Estimates, from a fitted model

# ML-estimated formation energy [eV/atom]; ML-estimated volume per atom [Å³ per atom]; ML-estimated thermal conductivity [W/mK]; ML-estimated Debye temperature [kelvins]; ML-estimated highest optical phonon frequency [cm^-1]
TiH1.455F0.045 = -0.51 8.42 15 620 1457
C0.85Ta0.15Cl1.06 = -0.45 22.3 1.8 170 1534
NaSF7 = -2.11 13.51 1.3 210 951
Sr5P3 = -1.14 30.5 1.7 260 240
CsAuBr4 = -0.88 35.5 0.39 97 256
P4/mmm TmGa5Pt = -0.58 18.00 29 290 249
cesium tetrabromopalladate(II) = -1.44 41.8 0.79 110 240
P21/c Gd2ZnIrO6 = -2.54 11.97 3.5 350 654